Machine-learning estimates, not calculations

Crystal  Method  Remark  W$_{sep}$ [J m⁻²]
CsCl-type NdCd(111) covered by 413 MAX phase AlTi$_{4}$N$_{3}$(0001)  estimated r²SCAN+rVV10  -  2.83
Na(110) bonded to Zr-ended SrZrO$_{3}$(101)  estimated r²SCAN+rVV10  this method failed a lab check: a work of adhesion's change between two substrates  0.72